niobium gallium arsenide Nb5GaAs2 in No. 140, (1 1 2) surface plane
functional: ML-r2SCAN
work function: 3.79 eV